Approximate values: calculated results with some random noise added.

Density functional theory with approximate r2SCAN+rVV10 with HSE06 band edges puts the φBp for InSe(0001) (P-6m2) with a TaN(10-10) (P-6m2) overlayer (remark: this method failed a lab check: a barrier's change between two metals on one substrate) at about 0.3 eV.
Evaluating the φBp for the Ag(111)/PbI2 monolayer junction (remark: this method failed a lab check: a barrier's change between two contacts, against spectra) with approximate r2SCAN+rVV10 with HSE06 band edges gives about 3.11 eV.
The approximate r2SCAN+rVV10 with HSE06 band edges prediction for the φBp of rhombohedral SrNiF6(11-20) with a MAX-phase Ti2AlN(10-10) overlayer (remark: this method failed a lab check: a barrier's change between two metals on one substrate) is 2.73 eV.
Result for V2H on 4H-SiC(000-1) (remark: this method failed its lab check), approximate r2SCAN with HSE06 band edges level, φBp: about 2.3 eV.
Approximate r2SCAN with HSE06 band edges puts the φBp for a-HfSiO4 with an Al3Ga overlayer (remark: a learned potential made the glass; doubtful) at about 5.08 eV.
Q: What is the approximate r2SCAN with HSE06 band edges φBp for NiZn on Si(111) (remark: this method failed its lab check)? A: about 0.36 eV.
For reference, the approximate r2SCAN with HSE06 band edges φBp for ScAg on GaN(10-10) (remark: this method failed its lab check) is about 2.6 eV.
With approximate r2SCAN with HSE06 band edges, the φBp for the Nb6C5/InAlAs2(110) contact (remark: this method failed its lab check) is about 0.45 eV.
When Zr5Si3 on In2AsP(001) (remark: this method failed a lab check: a barrier's change between two contacts on one III–V crystal; this method failed a lab check: a barrier's change between two nitrides or other such compounds on Si or Ge) is treated with approximate r2SCAN with HSE06 band edges, the φBp is about 1.0 eV.
The approximate r2SCAN+rVV10 with HSE06 band edges value of the φBp for rhombohedral Sb2TeSe2(0001) with a MoSi2-type TaNi2(001) overlayer (remark: this method failed a lab check: a barrier's change between two metals on one substrate) is 1.0 eV.
Result for the Ru2Si/Si(110) contact, with interfacial Sc (remark: this method failed its lab check), approximate r2SCAN with HSE06 band edges level, φBp: 0.87 eV.
Evaluating the φBp for cubic SrTiO3(110) with a L21 Co2FeSi(110) overlayer (remark: this method failed a lab check: a barrier's change between two metals on one substrate) with approximate r2SCAN+rVV10 with HSE06 band edges gives 3.3 eV.
For the φBp for the VCoSi/BeTe(001) contact (remark: this method failed its lab check), the approximate r2SCAN with HSE06 band edges value is about 0.9 eV.
